Learned estimates of DFT results for known or invented materials.

CuInV4S8 (Pna2_1), Dy on the In site by ML-hybrid DFT (HSE06) (remark: further charges may be stable; 4f levels left out) -> ε(+1/0) − Ev 0.12 eV
junction between Al0.4375Ga0.5625As0.5625P0.4375 and GaAs1−xSbx (x = 0.375), strained to In0.25Al0.75As (001) by ML-HSE06 + SOC (remark: this method failed a lab check) -> valence band lineup (first layer measured from the second layer) -0.70 eV
K6O2Rb (No. 72) by ML-DFT (r2SCAN) -> formation energy -0.78 eV atom⁻¹
Al3AsO6 (No. 15) by ML-DFT-PBEsol -> estimated bandgap 3.59 eV
Sc10Sn3Te3 (No. 189) by ML-DFT (r2SCAN) -> K0 75 GPa
Pbam Ru5Si3(110) on Fm-3m HgF2(100) by ML-r²SCAN+rVV10 with HSE06 band edges (remark: this method failed a lab check) -> n-type Schottky barrier height 0.03 eV
Al9Sb7Te3 (Cm) by ML-hybrid DFT (HSE06) -> estimated bandgap 1.59 eV
β-Al1.5In0.25Ga0.25O3/β-Al1.25In0.25Ga0.5O3 on β-Al0.5Ga1.5O3(010) by an ML model of a dielectric-dependent hybrid + SOC (remark: this method failed a lab check) -> valence band lineup (first layer measured from the second layer) -0.05 eV
As7In8P (No. 216), Se_{P} center by ML-DD-RSH-CAM (remark: further charges may be stable) -> ε(+1/0) − Ev 0.53 eV
SiO2/Ta3Co interface by ML-DFT (r2SCAN) (remark: a learned potential made the glass; this method failed a lab check) -> effective work function 4.02 eV
Al4HfO5(101) slab (No. 12) by ML-DFT (r2SCAN) -> γ_surf 1.00 J m⁻²
Cmce Ga(001) on Fm-3m MgO(100) by ML-r²SCAN+rVV10 with HSE06 band edges (remark: this method failed a lab check) -> n-type Schottky barrier height 3.23 eV
Hf2MgN3 (No. 71), neutral V_{N} center, under nitrogen-rich conditions by ML-DFT (r2SCAN) -> defect formation energy 4.23 eV
CaPdPt3Sn4Sr (No. 121) by ML-DFT (r2SCAN) -> formation energy -0.77 eV atom⁻¹
Fm-3m Au(110) on Pnma NiSi(001) by ML-r²SCAN+rVV10 (remark: this method failed a lab check) -> interface separation energy 2.82 J m⁻²
antiperovskite CSc3Tl(110) slab by ML-DFT (r2SCAN) -> vacuum work function 2.38 eV
amorphous Ti53Y36Si11 oxide by ML-DFT (r2SCAN) (remark: a learned potential made the glass) -> formation energy -3.22 eV atom⁻¹
Sc0.49La0.3Al0.21O1.5 glass by ML-hybrid DFT (HSE06) (remark: a learned potential made the glass) -> estimated band gap including tail states 5.12 eV
Ag(001)/Ga2O3(010) (β-gallia type) stack by ML-r²SCAN+rVV10 with HSE06 band edges -> n-type Schottky barrier height 1.41 eV
aluminum orthotantalate (No. 109) by ML-DFT (r2SCAN) -> isotope-pure κph at T = 300 K, averaged over directions (BTE, r2SCAN) 10.7 W/m·K
monoclinic K2PaF7(20-1) on α-CaF2(110), lattice match 2 by ML-r²SCAN+rVV10 with HSE06 band edges -> valence band lineup (film measured from the substrate) -0.43 eV
B12Ni49Si39 glass by ML-DFT (r2SCAN) (remark: a learned potential made the glass) -> formation energy -0.22 eV atom⁻¹
HfAl3 on AlN(0001) by ML-r²SCAN with HSE06 band edges (remark: this method failed a lab check) -> n-type Schottky barrier height 2.61 eV
Ag3Ru on amorphous HfO2 by ML-DFT (r2SCAN) (remark: a learned potential made the glass) -> unrelaxed work of separation 0.60 J m⁻²